Ca6Ga2As2S5 (P63/mmc); ML-r2SCAN; ε∞ (r2SCAN): 6.63
SiO2/HfO2 (amorphous, oxide dipole layer with Cs/Pb = 75/25); ML-r2SCAN (remark: a learned potential made the glass; this method failed a lab check; the HfO2 is largely crystalline); threshold voltage shift ΔVth: -1.960 V
MnAl (Fd-3m), Al migration by the vacancy mechanism, path: the easiest; ML-r2SCAN on a learned potential's paths; activation barrier for hopping: 0.58 eV
CeY3N4 (Pm-3m), one cerium and one yttrium atom with their lattice sites swapped, charge: 0; ML-r2SCAN; E_f (close antisite pair): -0.18 eV
BaMg5Hg2 (Immm); ML-r2SCAN; bare plasma frequency ωpl: 4.91 eV
ErPt3/AlP (110) Schottky contact; ML-r2SCAN; interfacial energy σ: 0.43 J/m2
CuPd(110) on Nb2O5(110) (B-type pentoxide structure); ML-r2SCAN+rVV10 with HSE06 band edges; n-type Schottky barrier height: 1.41 eV
Y2Mg3Ru (P4/mmm); ML-r2SCAN; K0: 53 GPa
In0.25Al0.75As0.5625P0.4375/AlAs heterojunction, pseudomorphic on GaSb(001); ML-HSE06 + SOC (remark: this method failed a lab check); VBO (In0.25Al0.75As0.5625P0.4375 − AlAs): -0.02 eV
MgBeTe2 (Cm); ML-r2SCAN+rVV10; low-frequency dielectric constant: 8.1
Ca2PtRh (Cmcm); ML-r2SCAN; estimated band-gap energy: 0.00 eV
CuGaTeS (Cc), K_{Te}, under the most favorable growth conditions for the defect; ML-r2SCAN with HSE06 band edges (remark: further charges may be stable); defect formation energy E^f for a mid-gap Fermi level: 2.45 eV
TiC (100)/1L GaS contact; ML-r2SCAN+rVV10; energy per unit area to separate the interface into unrelaxed slabs: 0.42 J/m2
CaY2Mn2AlPd3 (P1); ML-PBEsol; room-temperature resistivity: 97 micro-ohm cm
Ru2FeCo3 (P63/mmc); ML-r2SCAN; estimated band-gap energy: 0.00 eV
a-Ni85Si15; ML-r2SCAN (remark: a learned potential made the glass); mass density (ρ): 8.35 g/cm^3